compound  functional  remark  work of separation [J m-2]
K (110)/C49-type HfSi₂ (111) interface  ML-r²SCAN+rVV10  this method failed a lab check  1.0